Estimates, from a fitted model

Columns: ML-estimated Young's modulus [GPa]; ML-estimated thermal conductivity [W/(m K)]; ML-estimated formation enthalpy [eV/atom]; ML-estimated melting point [K]
MgTi<sub>4</sub>PO<sub>4</sub>: 232, 4.61, -2.56, 2200
HoAs2: 118, 6.6, -1.05, 1600
Ba<sub>0.92</sub>Ni<sub>4</sub>Sb<sub>2</sub>Sn<sub>10</sub> (Im-3): 106, 17.6, -0.32, 1000
CuGe: 123, 53, 0.00, 730
TaVCr<sub>2</sub>O<sub>8</sub> (P4<sub>2</sub>/mnm): 248, 4.56, -2.59, 2000
Sc0.01Nb0.99C0.87: 435, 34.8, -0.71, 3300
V<sub>0.95</sub>Ta<sub>0.05</sub>: 105, 20.5, -0.06, 2000
ZrGe<sub>0.705</sub>C<sub>0.235</sub>: 214, 14.7, -0.94, 2300
Cu<sub>0.95</sub>Ni<sub>0.05</sub>OsSb: 168, 11.3, 0.05, 1500
CoBr3 (C2/m): 22.8, 1.33, -0.60, 510
Tb<sub>3</sub>VO<sub>7</sub>: 176, 1.41, -3.50, 2000
Tm<sub>2</sub>MgSi<sub>2</sub>: 155, 18.1, -0.74, 1900
Zr<sub>2</sub>GeC: 233, 25.8, -0.96, 2400
Rb4In9Se9: 31.1, 0.89, -0.82, 1000
C4Fe2F: 128, 8.4, -0.19, 1300
Hf<sub>2</sub>SnGe: 145, 11.9, -0.64, 1900
Cu6Ge5: 123, 37.3, -0.02, 810
SiV: 285, 22.4, -0.52, 2000
ZnCo (Pbca): 155, 32.8, -0.11, 1200
Ga<sub>2</sub>Hg<sub>0.75</sub>Pd<sub>0.25</sub>Se<sub>4</sub>: 54, 0.98, -0.62, 1100
Gd<sub>2</sub>SrFe<sub>2</sub>O<sub>7</sub>: 186, 3.47, -2.90, 2000
Li<sub>4</sub>SrF<sub>10</sub>N<sub>3</sub>: 39.9, 1.16, -2.24, 610
Zr<sub>0.8</sub>Y<sub>0.2</sub>O<sub>1.971</sub>: 217, 2.15, -3.81, 2400
Ti4NbBiC4: 261, 19.9, -0.78, 2500
Cu0.98Pd0.02: 129, 322, -0.01, 1300
PdNi<sub>8</sub>: 207, 145, -0.03, 1700
Ti<sub>5</sub>Ge<sub>3</sub>Al: 217, 8.5, -0.70, 2000
CrN<sub>0.9409</sub>C<sub>0.0291</sub>: 453, 13.1, -0.69, 2200
Zr<sub>2</sub>Ti<sub>3</sub>N<sub>2</sub>O<sub>3</sub>: 296, 9.5, -2.54, 2400
Zr3Ti2Ge2N3 (Fm-3m): 284, 14.3, -1.46, 2300
Re<sub>2</sub>AuB<sub>2</sub>: 307, 22.8, -0.14, 2100
LaSb<sub>3</sub>Pb<sub>2</sub>S<sub>8</sub> (Pn-3m): 50, 0.63, -0.70, 1100